Estimates from a network trained on simulations for known or invented materials (not first-principles results)

Within ML-PBEsol, a (111)-oriented surface of V3AlB8 (space group P1) is found to have a work function Φ of 4.73 eV.
Within ML-r²SCAN+rVV10, the (111) surface of Y5Al3C4 (space group P4/mbm) is found to have a work function Φ of 3.13 eV.
Within ML-PBEsol, the (110) surface of Sm3Cu15Sb2As8 (space group I-4) is found to have a work function Φ of 4.37 eV.
Within ML-r2SCAN, the (103) surface of BeSiCa2 (space group I41/amd) is found to have a work function Φ of 2.69 eV.
A (110)-oriented surface of Ba5GeN2 (space group P2_1/m) was studied in ML-r2SCAN, where its work function Φ equals 2.13 eV.
A (11-1)-oriented surface of Zr2NiGePt (space group P1) was studied in ML-r2SCAN, where its work function Φ equals 3.85 eV.
Within ML-r2SCAN, the (0001) surface of InSnGeTe3 (space group P3m1) is found to have a work function Φ of 4.67 eV.
Within ML-r2SCAN, the (301) surface of Zr5In3 (space group I4/mcm) is found to have a work function Φ of 3.97 eV.